Neither calculated nor measured, every value below is a machine-learned model's estimate of what the named method would find. Some random noise has been added.

Our surrogate HSE06 estimate of the complex binding energy (sum of the two neutral formation energies minus that of the neutral pair) for a pair of adjacent defects in bulk hexagonal BN comprising one As atom in place of a host B atom and an extra Na atom between lattice sites is 2.0 eV.
Note on the nearest-neighbour configuration of the S-on-O substitution and an interstitial S atom in θ-Al2O3: neutral-state binding energy with surrogate HSE06 is about -0.6 eV.
The surrogate HSE06 pairing energy (isolated neutral defects minus neutral pair, positive if bound) for a complex of Ca occupying one Hf site and the Zr monovacancy at nearest-neighbour separation in HfZrO4 (Pc) is 0.3 eV.
Surrogate HSE06 puts the neutral-state binding energy for the nearest-neighbour pair of the F_C substitutional defect and Co substituting for Si in 3C-SiC at 3.1 eV.
Our surrogate HSE06 estimate of the pair dissociation energy (energy needed to split the neutral pair into isolated neutral defects) for an extra Ag atom on the monolayer and an added Zn atom on top of the layer in adjacent positions in the monolayer MoTe2 lattice is about 1.2 eV.
Method: surrogate HSE06; property: neutral-pair binding energy (positive when the pair is more stable than its separate neutral parts); structure: a defect pair in α-Al2O3 with Sb substituting for O next to interstitial Fe; value: 3.7 eV.
For a system consisting of S at an interstitial site adjacent to a single C interstitial in La2O3, the surrogate HSE06 binding energy (drop in energy from two distant neutral defects to one neutral pair) is 1.7 eV.
According to surrogate HSE06, the binding energy (energy released when two neutral defects form a neutral pair) for Ti at an interstitial site immediately neighbouring P occupying one As site in In0.5Ga0.5As, with In and Ga in alternate (001) planes (the real alloy is mostly random) equals about 0.3 eV.
This section concerns one Hf atom adsorbed on the sheet next to the Hf-on-Te substitution in monolayer MoTe2 (remark: all defects neutral), whose binding energy in surrogate HSE06 is 1.3 eV.
The neutral complex binding energy for interstitial Zr and As at a site normally held by C in adjacent positions in the 3C-SiC lattice, according to surrogate HSE06, is 0.0 eV.
What does surrogate HSE06 give for the association energy (energy released on pairing, with all species neutral) of Y at a site normally held by In paired with one Si atom in place of a host Ga atom at nearest-neighbour distance in InGaZnO4 (P2/m)? 0.73 eV.
In the case of S occupying one O site and Te occupying one O site in adjacent positions in the TiO2 (I41/amd) lattice, the binding energy (energy released when two neutral defects form a neutral pair) from surrogate HSE06 is about 1.0 eV.
Surrogate HSE06 predicts the neutral-pair binding energy for the Fe_B substitutional defect paired with Ni occupying one B site at nearest-neighbour distance in BN (P63/mmc) to be 1.1 eV.
In this work, the defect-pair binding energy (all species neutral, positive for attraction) for the N_i defect next to a single P atom replacing S in ZnS at the surrogate HSE06 level is 2.6 eV.
Next is one Fe atom in place of a host B atom and Mo at an interstitial site in adjacent positions in the BN (F-43m) lattice, where surrogate HSE06 puts the pair dissociation energy (energy needed to split the neutral pair into isolated neutral defects) at 2.1 eV.
